Estimates, from a fitted model

For each compound: ML-estimated room-temperature thermal conductivity [W m⁻¹ K⁻¹]; ML-estimated enthalpy of formation ΔH_f [eV/atom]; ML-estimated bulk modulus [gigapascals]; ML-estimated characteristic Debye temperature [K]
BiS, 0.9 -0.30 40.1 165
Y6SbPt23, 15 -0.83 196 263
Rb2Be3V2CO11, 2.2 -2.49 43.6 409
PrSbPt, 3.4 -1.24 107 228
GeC, 536 0.12 198 741
YbIn2P2, 3.8 -0.75 68 268
Tb2NbVO8, 4.9 -3.30 139 417
TiMgS3 (space group P6_3mc, hexagonal), 1.8 -1.51 66 382